# Properties predicted by machine learning for real and hypothetical materials (not calculations)

RbBiSe₂ [R-3m] by ML-r²SCAN -> electronic permittivity by r2SCAN 8
amorphous P35Si33Hf32 oxynitride with 6% N by ML-r2SCAN+rVV10 (remark: a learned potential made the glass) -> formation energy -2.9 eV/atom
Ac₅GeTe₄ [I4/m] by ML-r2SCAN+rVV10 -> predicted band gap 0.0 eV
a-Sr₀.₄₁Si₀.₃₆Al₀.₂₃O₁.₄₈ by ML-HSE06 (remark: a learned potential made the glass) -> predicted gap with tail states 5.3 eV
ZnSiO3 [C2/c], Li on Zn's site by ML-r2SCAN with HSE06 band edges (remark: further charges may be stable) -> transition level above valence band (0/-1) 1.6 eV
PdIn [C2/m], (110) face by an ML model of the study of adsorption in HSE06 (starting from r2SCAN+rVV10's structures) -> adsorption energy of CO by HSE06 -0.9 eV
TaCu₂Zn [P4/mmm] by ML-r²SCAN -> formation energy 0.0 eV/atom
Sc₉Cu₈Au₈ [P-3m1] by ML-r²SCAN -> plasma frequency 2.9 eV
Ba₂La₃Mg₃Ge₆SbO₂₂ [P1] by ML-GW (G₀W₀@r2SCAN) -> predicted band gap 4.7 eV
a-Al₀.₇₃Si₀.₁₄Ca₀.₁₃O₁.₅ by ML-r2SCAN+rVV10 (remark: a learned potential made the glass) -> density 3.0 g/cm³
a-Se₀.₆₈Sb₀.₁₉Ga₀.₀₉Ge₀.₀₄ by ML-HSE06 (remark: a learned potential made the glass) -> predicted gap without tail states 1.7 eV
a-Zr₀.₉₃Ti₀.₀₇Ox by ML-r²SCAN (remark: a learned potential made the glass) -> static dielectric constant 24
Cu3Au(111) on TiN(110) (rock salt structure) by ML-r2SCAN+rVV10 (remark: this method failed a lab check) -> work of separation 2.6 J/m²
AuGa₂₆As₂₇ [F-43m] by ML-r²SCAN -> resistivity at 300 K 65 μΩ cm
YPt₂ [I4₁/amd] by ML-r²SCAN -> bulk modulus 154 GPa
Al₀.₄₃₇₅In₀.₅₆₂₅As/In₀.₃₇₅Al₀.₃₁₂₅Ga₀.₃₁₂₅As heterostructure, coherently strained to (001)-oriented InAs by ML-HSE06+SOC (remark: this method failed a lab check) -> hole barrier from the first layer into the second -0.2 eV
Bi₂Ru₂O₇ (111)/CaGa₂As₂ (11-20) by ML-r2SCAN+rVV10 (remark: this method failed a lab check) -> work of separation 1.6 J/m²
RuAl(110) on TiO2-ended SrTiO3(001) (cubic perovskite structure) by ML-r2SCAN+rVV10 (remark: this method failed a lab check) -> work of separation 1.7 J/m²
CdTiO₃ [C2/c] by ML-r²SCAN -> mean linear thermal expansion at 300 K 6 ppm/K
CaInAcS₃ [P2₁/m] by ML-r²SCAN -> bulk modulus 39 GPa
hexagonal MoS₂ (0001) grown on Cu₂ZnSnS₄ (001) by ML-r2SCAN+rVV10 with HSE06 band edges -> valence offset (film less substrate) -0.4 eV
LaFeO3 [Pnma], interstitial Fe by ML-r2SCAN with HSE06 band edges (remark: further charges may be stable) -> transition level above valence band (+1/0) 3.1 eV
PrGaO₃ [Pnma] by ML-r²SCAN -> electronic permittivity 4.5
Os (0001)/rock salt-type ScN (001) by ML-r2SCAN+rVV10 with HSE06 band edges -> electron barrier 0.0 eV
amorphous Sb17Si10Se73 by an ML model of a learned potential -> density 4.4 g/cm³
a-Se₀.₈₁As₀.₁₃Ge₀.₀₆ by ML-r2SCAN+D3 (remark: a learned potential made the glass) -> formation energy 0.0 eV/atom
MoSi₂N₄ monolayer/VN (100) interface by ML-r2SCAN+rVV10 with HSE06 band edges (remark: this method failed a lab check) -> electron barrier 0.2 eV
LiTe₅Ag₄ [P4/mmm] by ML-r²SCAN -> plasma frequency 5.1 eV
hexagonal GaN (11-20) grown on tetragonal BaTiO₃ (100), fit 3 by ML-r2SCAN+rVV10 with HSE06 band edges -> valence offset (film less substrate) 1.1 eV
TcCCl₇ [C2/m] by ML-HSE06 -> predicted band gap 2.3 eV
amorphous In41Mg35Sn24 oxide by ML-r2SCAN+rVV10 (remark: a learned potential made the glass) -> density 5.8 g/cm³
Zn₀.₃₁₂₅Hg₀.₆₈₇₅Te/Mg₀.₆₈₇₅Cd₀.₃₁₂₅Te heterostructure, coherently strained to (110)-oriented MgSe₀.₁₈₇₅Te₀.₈₁₂₅ by ML-HSE06+SOC (remark: this method failed a lab check) -> electron barrier from the first layer into the second 1.4 eV